Estimates, from a fitted model

compound | ML-estimated band gap [eV]
Fe1.39In0.61O3 [R-3c]: 2.05
Ge0.33TePb0.67: 0.39
Ti4FeP5.88N0.12O24: 2.69
CuSbSCl2: 1.72
K5YS4O16: 7.29
RbTa3Se2O12: 3.93
Re2Pb3Ag4Cl18: 2.34
Ta2SiSe4: 0.74
BaBiS2F: 1.16
MgCdSi2As3.97N0.03 [I-4]: 1.81
Rb4Si3B6O17: 7.29
Rb2MoI6: 1.03
Al4HfTe8: 1.26
Si0.084Ge0.891Sn0.0238Mg0.0013: 0.70
KScCu2O3Br2 [R32]: 2.30
Mg0.44Mn0.56SiN2: 3.69
FeNi2GeBiO7: 2.23
Ho0.59Tm0.41Fe4P12: 0.22
Hg7.42Cd0.08As4F6: 1.58
Ba3Ti2O5F4: 3.60
AgGaSiTe4: 1.47
K2W3MoO12: 2.77
Na2Ga12Se19 [R-3]: 2.46
Ge0.44TePb0.56: 0.50
Na5SbS3I2: 2.52
Sr6Os2ON6: 0.49
W3.6Te2.4Br2O11: 2.14
Rb7Tl2GeCl15: 2.47
CuB2O3.9S0.1: 3.72
Ba2TiBr2O3 [P4/nmm]: 3.64
Ho2ZnGe3.4Si0.6O12: 5.09
KBe4Ga3O9: 5.04